Estimated by a model fitted to DFT

{"compound": "HfZrO4", "space_group": "Pc", "system": "Ge on Hf's site next to Li on Hf's site, an ordered alloy", "method": "ML-HSE06", "remark": "shallow levels aren't counted", "acceptor ionization energy (0/1−) [eV]": 1.15}
{"compound": "alpha-aluminium oxide", "system": "defect pair of substitutional boron on the aluminum site and iron at an interstitial site (B_Al–Fe_i)", "method": "ML-HSE06", "remark": "shallow levels aren't counted", "triple donor level (3+/2+) above E_v [eV]": 1.6}